crystal  space group  case  theory  remark  result
hexagonal Fe3CdP2  P6_3/mmc, hexagonal  -  ML-r2SCAN  -  modulus of rigidity 46.8 GPa
non-crystalline 73.3TeO2-16.3Bi2O3-5.8HfO2-4.7SiO2 (mol%)  -  -  ML-r2SCAN+rVV10  a learned potential made the glass  formation energy per atom -1.38 eV atom⁻¹
tetragonal LaRu2Al2  I4/mmm, tetragonal  -  ML-r2SCAN  -  ρ(300 K) 29.5 μΩ·cm
CuPdSbSe3  P212121  neutral Sb vacancy, Sb-rich  ML-r2SCAN+rVV10  -  ΔEf 2.01 eV